ML estimates for known or invented materials (not simulated directly):

Bi1 F5 Sn1 in Immm by ML-r2SCAN -> CBM effective mass 0.74 mₑ